Rough figures, taken from calculations and perturbed at random

Q: What does approximate r2SCAN give for Sn(i) carrying total charge 0 in AlN (P63mc) (wurtzite) (remark: r2SCAN's barrier changed by +0.33 eV from the smaller supercell to the larger, so it may not be converged in the cell's size)?
A: The migration barrier (within the (0 0 1) plane) is 0.95 eV.

Task: estimate the approximate HSE06 result for Al on C's site next to Be on C's site in C (Fd-3m).
Answer: 0/-1 transition level relative to the CBM (downward) 3.94 eV

Task: estimate the approximate HSE06 result for a F atom occupying an O site next to F on the O site in theta-Al2O3.
Answer: binding energy with pair and constituents neutral 1.55 eV

Task: estimate the approximate HSE06 result for Ca replacing a Ga atom in monoclinic Ga2O3.
Answer: position of the +1/0 level above the VBM 0.61 eV

Task: estimate the approximate HSE06 result for the Ga-on-Zr substitution and La on the Zr sublattice side by side in monoclinic ZrO2 (P21/c) (remark: the host may rearrange around Ga_Zr–La_Zr(0)).
Answer: binding energy (attraction positive) for Ga_Zr(0) + La_Zr(0) → Ga_Zr–La_Zr(0) 2.25 eV

Q: What does approximate r2SCAN give for Al(i)(+1) in GaP (F-43m) (zinc-blende)?
A: The migration enthalpy (in all three dimensions) is 1.29 eV.

Task: estimate the approximate HSE06 result for a complex of Mg on the Zn sublattice and a vacancy on the O sublattice at nearest-neighbour separation in crystalline InGaZnO4, with Ga and Zn ordered in rows.
Answer: Fermi-level-dependent binding energy at the valence band's top -0.72 eV

Q: What does approximate HSE06 give for Y occupying one Zr site and Mg on the Hf sublattice side by side in Hf0.5Zr0.5O2 in hafnia's polar orthorhombic form, with Hf and Zr in alternate (001) planes (remark: the host may rearrange around Mg_Hf–Y_Zr(0); the host may rearrange around Mg_Hf(+1); a lower state of Mg_Hf(+1) may be missing)?
A: The binding energy (attraction positive) for Mg_Hf(+1) + Y_Zr(-1) → Mg_Hf–Y_Zr(0) is 0.31 eV.

Q: What does approximate HSE06 give for a complex of a vacancy left by a missing S atom and Cl occupying one S site at nearest-neighbour separation in bulk 2H-WS2?
A: The transition level above valence band (+1/0) is 0.61 eV.

Task: estimate the approximate HSE06 result for the nearest-neighbour pair of an extra H atom between lattice sites and a single O interstitial in zinc-blende SiGe (F-43m) (an ordered alloy).
Answer: pair binding energy for a Fermi level at the valence band's top 1.01 eV

Task: estimate the approximate HSE06 result for the nearest-neighbour configuration of the Mg_Ga substitutional defect and C occupying one Ga site in wurtzite GaN.
Answer: equilibrium binding energy at the valence band's top 1.32 eV

Q: What does approximate HSE06 give for the Hf-on-Si substitution paired with C at a site normally held by Si at nearest-neighbour distance in β-Si3N4?
A: The defect-pair binding energy for C_Si(+1) + Hf_Si(0) → C_Si–Hf_Si(+1) is 1.18 eV.